Machine-learning estimates, not calculations

ML-estimated r2SCAN+rVV10 predicts that Fm-3m Al(110) on R-3m AgInO2(01-12) (remark: this method failed a lab check: work of separation) has an ideal work of separation of 1.88 J/m2.

ML-estimated r2SCAN+rVV10 predicts that vacancy-ordered double perovskite Cs$_{2}$ZrCl$_{6}$(111) with a cubic Xe(111) overlayer has an ideal work of separation of 0.14 J/m2.

ML-estimated r2SCAN+rVV10 gives A-type Nd$_{2}$O$_{3}$(0001) with a cubic KHgF$_{3}$(100) overlayer an ideal work of separation of 2.02 J/m2.

ML-estimated r2SCAN+rVV10 predicts that B2 ErMg(111) with a tetragonal Ti$_{5}$Se$_{4}$(100) overlayer has an ideal work of separation of 1.71 J/m2.

ML-estimated r2SCAN+rVV10 gives orthorhombic Cr$_{3}$C$_{2}$(001) with a cubic CoSi(100) overlayer an ideal work of separation of 4.06 J/m2.

ML-estimated r2SCAN+rVV10 predicts that orthorhombic RuGa$_{2}$(111) with a hexagonal WB$_{2}$(0001) overlayer (remark: this method failed a lab check: work of separation) has an ideal work of separation of 3.66 J/m2.

ML-estimated r2SCAN+rVV10 predicts that L12 VIr$_{3}$(100) with an orthorhombic Y$_{4}$C$_{5}$(010) overlayer has an ideal work of separation of 4.34 J/m2.

ML-estimated r2SCAN+rVV10 gives Pm-3m NdZn(100) on P-62m Pd2Si(11-21) an ideal work of separation of 2.76 J/m2.

ML-estimated r2SCAN+rVV10 predicts that hexagonal Hf(10$\bar{1}$0) with a tetragonal Ta$_{2}$Si(101) overlayer has an ideal work of separation of 4.05 J/m2.

ML-estimated r2SCAN+rVV10 gives cubic Mo$_{3}$Si(110) with a rhombohedral Ni$_{3}$S$_{2}$(01$\bar{1}$2) overlayer an ideal work of separation of 4.56 J/m2.

ML-estimated r2SCAN+rVV10 predicts that Fm-3m Pd(111) on P-31m CdAs2O6(10-10) (remark: this method failed a lab check: work of separation) has an ideal work of separation of 1.41 J/m2.

ML-estimated r2SCAN+rVV10 gives orthorhombic Ti$_{6}$Ge$_{5}$(010) with a tetragonal TaAs(103) overlayer an ideal work of separation of 2.54 J/m2.